Neural-network predictions for real and hypothetical materials (not first-principles results).

compound & symmetry & functional & G [GPa] \\
\hline
Zr$_6$TlInN$_4$ & P2$_1$/m & ML-r²SCAN & 87 \\
MgAl$_3$SiTe$_5$ & Pm$\bar{3}$m & ML-r²SCAN & 22 \\
Ca$_2$MnO$_3$Mo & C2/m & ML-r²SCAN & 67 \\
Mg6Co3RhO12 & R-3 & ML-r²SCAN+U & 111 \\
BiInO$_4$ & P$\bar{4}$2$_1$m & ML-r²SCAN & 64 \\
U$_2$Ni$_{21}$Li$_6$ & R$\bar{3}$m & ML-r²SCAN & 65 \\
Y$_7$Ti$_5$N$_8$ & I$\bar{4}$c2 & ML-r²SCAN & 93 \\
TiIrGa$_2$ & Cmcm & ML-r²SCAN & 54 \\